Properties predicted by machine learning for known or invented materials.

With ML-r2SCAN shifted to the HSE06 gap, we obtain for Cs2SrMo3O8 in P2_13, #198 an α at 589 nm (direct transitions only) of 1.1 per μm.